Estimated by a model fitted to DFT

With ML-predicted HSE06, we obtain for an Al atom occupying a Si lattice site paired with an O self-interstitial in alpha-quartz SiO₂ a complex binding energy for (Al_Si-Oᵢ)⁺² formed from Al_Si⁺¹ + Oᵢ⁺¹ (> 0 is attractive) of 1.77 eV. Calculations on a La atom occupying a Ga lattice site paired with a P atom occupying a N lattice site in GaN with surrogate HSE06 yield a complex binding energy for (La_Ga-P_N)⁺² formed from La_Ga⁺¹ + P_N⁺¹ (> 0 is attractive) of 0.35 eV.